ML estimates for known or invented materials (not simulated directly):

When Cd5MgPr2H2 (space group Imm2, #44) is calculated with ML-DFT (r2SCAN), the compression modulus is 58 GPa. We ran ML-DFT (r2SCAN) on In2Zn2Ba3 (space group C2/m, #12) and found that its compression modulus is 23.9 GPa.